1. CaSc2O4 (Imma): ML-r2SCAN (remark: without LO-TO splitting) maximum zone-center phonon frequency (no LO-TO splitting) 656 cm^-1
2. Ba<sub>13</sub>MnPo<sub>2</sub>TeO<sub>22</sub> (P3m1): ML-r2SCAN (remark: without LO-TO splitting) maximum zone-center phonon frequency (no LO-TO splitting) 667 cm^-1
3. K2SiNi5HgSe6S2 (P-1): ML-r2SCAN (remark: without LO-TO splitting) maximum zone-center phonon frequency (no LO-TO splitting) 491 cm^-1
4. Y<sub>2</sub>NiB<sub>4</sub>O<sub>10</sub> (P2<sub>1</sub>/c): ML-r²SCAN+U (remark: without LO-TO splitting) maximum zone-center phonon frequency (no LO-TO splitting) 1161 cm^-1
5. GaOsO<sub>4</sub> (P2<sub>1</sub>/c): ML-r2SCAN (remark: without LO-TO splitting) maximum zone-center phonon frequency (no LO-TO splitting) 796 cm^-1
6. RbLiTmF5 (P21/c): ML-r2SCAN (remark: without LO-TO splitting) maximum zone-center phonon frequency (no LO-TO splitting) 553 cm^-1
7. WGe<sub>2</sub>O<sub>6</sub> (P1): ML-r²SCAN+U (remark: without LO-TO splitting) maximum zone-center phonon frequency (no LO-TO splitting) 929 cm^-1
8. Ce2InH4 (Pnma): ML-r2SCAN (remark: without LO-TO splitting) maximum zone-center phonon frequency (no LO-TO splitting) 1170 cm^-1
9. Mg<sub>2</sub>ZnO<sub>3</sub> (Immm): ML-r²SCAN0 (remark: without LO-TO splitting) maximum zone-center phonon frequency (no LO-TO splitting) 551 cm^-1
10. TiSb (Fm-3m): ML-r²SCAN+rVV10 (remark: without LO-TO splitting) maximum zone-center phonon frequency (no LO-TO splitting) 220 cm^-1
11. V<sub>10</sub>GaCo<sub>3</sub>Rh<sub>2</sub> (P1): ML-r2SCAN (remark: without LO-TO splitting) maximum zone-center phonon frequency (no LO-TO splitting) 352 cm^-1
12. HfTaO3N (P21): ML-HSE06 (remark: without LO-TO splitting) maximum zone-center phonon frequency (no LO-TO splitting) 861 cm^-1